Calculated results with some random noise added

With approximate hybrid DFT (HSE06), we obtain for the vacancy-C pair (V_{O}–C_{O}) in alpha-aluminum(III) oxide in R-3c a (+1/0) defect level above the top of the valence band of 3.29 eV.
With approximate hybrid DFT (HSE06), we obtain for the F-N pair (F_{i}–N_{C}) in 4H-carborundum an E_bind (isolated defects minus complex) for EF at the CBM of 1.1 eV.
With approximate hybrid DFT (HSE06), we obtain for the Sr-Al pair (Sr_{Hf}–Al_{Hf}) in baddeleyite-type hafnium(IV) oxide (remark: the host may rearrange around Al_Hf–Sr_Hf(+1); a lower state of Al_Hf–Sr_Hf(+1) may be missing; the host may rearrange around Al_Hf–Sr_Hf(0)) a (+1/0) defect level above the top of the valence band of -0.31 eV.